Predictions of a model fitted to DFT for materials that may not exist:

Formula; Symmetry; System; Method; Result
MgF2; P42/mnm; (100) surface, from the bulk band edges; ML-HSE06 hybrid DFT; valence band maximum below the vacuum level 11.34 eV
Ru(CO)2(CN)2; R-3m; -; ML-r²SCAN, quasi-harmonic to first order; mean linear thermal expansion coefficient at room temperature from r2SCAN 8.3 ppm/°C